# Learned estimates of DFT results for known or invented materials (not simulated directly)

Crystal	Theory	Unrelaxed work of separation [J/m²]
monolayer antimonene on Re(10-10)	ML-r²SCAN+rVV10	3.23